Estimates for ideal, clean interfaces

Task: estimate the ML-r²SCAN+rVV10 result for BaNbO3(111) [Pm-3m]/Sb2Te(0001) [P-3m1].
Answer: work of separation W_sep 1.6 J/m²

Q: What does ML-r²SCAN+rVV10 give for NbAs(101) [I4_1md]/CrB(010) [Cmcm]?
A: The work of separation W_sep is 3.8 J/m².

Task: estimate the ML-r²SCAN+rVV10 result for ZrSi(111) [Cmcm]/Os(0001) [P6_3/mmc].
Answer: work of separation W_sep 4.1 J/m²

Task: estimate the ML-r²SCAN+rVV10 result for Fm-3m Au(100) on P4/nmm HfSiS(001).
Answer: work of separation W_sep 0.8 J/m²

Q: What does ML-r²SCAN+rVV10 give for Fm-3m HfN(100) on Fm-3m CoSi2(111)?
A: The work of separation W_sep is 2.6 J/m².

Task: estimate the ML-r²SCAN+rVV10 result for Nb3Si2(110) [P4/mbm]/BAs(110) [F-43m] (remark: this method failed a lab check: work of separation).
Answer: work of separation W_sep 3.8 J/m²

Q: What does ML-r²SCAN+rVV10 give for Pm-3m LiTl(100) on P63/mcm Nb5N6(10-12)?
A: The work of separation W_sep is 2 J/m².

Task: estimate the ML-r²SCAN+rVV10 result for R-3m RbLaS2(10-14) on P212121 ZnO2H2(010).
Answer: work of separation W_sep 1 J/m²

Q: What does ML-r²SCAN+rVV10 give for PtCoO2(01-12) [R-3m]/Pt(111) [Fm-3m]?
A: The work of separation W_sep is 2.5 J/m².

Q: What does ML-r²SCAN+rVV10 give for LiF(100) [Fm-3m]/NaBr(100) [Fm-3m]?
A: The work of separation W_sep is 0.2 J/m².

Task: estimate the ML-r²SCAN+rVV10 result for BaTiO3(100) [P4mm]/TlSbTe2(10-14) [R-3m].
Answer: work of separation W_sep 0.5 J/m²

Q: What does ML-r²SCAN+rVV10 give for Sb(0001) [R-3m]/KCl(100) [Fm-3m] (remark: this method failed a lab check: work of separation)?
A: The work of separation W_sep is 0.2 J/m².

Task: estimate the ML-r²SCAN+rVV10 result for R-3m KTbS2(10-14) on Pnma BaH2(100).
Answer: work of separation W_sep 0.9 J/m²

Task: estimate the ML-r²SCAN+rVV10 result for C2/m CuAl(10-1) on Im-3m Nb(111).
Answer: work of separation W_sep 4 J/m²

Q: What does ML-r²SCAN+rVV10 give for Ti3AlN(110) [Pm-3m]/InAs(110) [F-43m] (remark: this method failed a lab check: work of separation)?
A: The work of separation W_sep is 2.7 J/m².

Q: What does ML-r²SCAN+rVV10 give for ScGe(010) [Cmcm]/SrPd2(100) [Fd-3m]?
A: The work of separation W_sep is 2.3 J/m².

Q: What does ML-r²SCAN+rVV10 give for P63/mmc V2GaC(0001) on Pnma CuSbS2(001) (remark: this method failed a lab check: work of separation)?
A: The work of separation W_sep is 3.3 J/m².

Task: estimate the ML-r²SCAN+rVV10 result for Pt(110) [Fm-3m]/AuZn(100) [Pm-3m].
Answer: work of separation W_sep 4.4 J/m²

Task: estimate the ML-r²SCAN+rVV10 result for HfRu(110) [Pm-3m]/SrO2(001) [I4/mmm] (remark: this method failed a lab check: work of separation).
Answer: work of separation W_sep 5.9 J/m²

Q: What does ML-r²SCAN+rVV10 give for P4/mmm FePt(001) on Ia-3 In2O3(100) (remark: this method failed a lab check: work of separation)?
A: The work of separation W_sep is 1.6 J/m².

Task: estimate the ML-r²SCAN+rVV10 result for TaN(10-10) [P-62m]/SrO(100) [Fm-3m] (remark: this method failed a lab check: work of separation).
Answer: work of separation W_sep 1.9 J/m²

Q: What does ML-r²SCAN+rVV10 give for ZrH2(112) [I4/mmm]/HoS(100) [Fm-3m]?
A: The work of separation W_sep is 1.4 J/m².

Task: estimate the ML-r²SCAN+rVV10 result for TaC(100) [Fm-3m]/ScSb(100) [Fm-3m].
Answer: work of separation W_sep 1 J/m²

Task: estimate the ML-r²SCAN+rVV10 result for LaRh(010) [Cmcm]/TiAlN2(110) [P4/mmm] [rock salt (100)].
Answer: work of separation W_sep 1.8 J/m²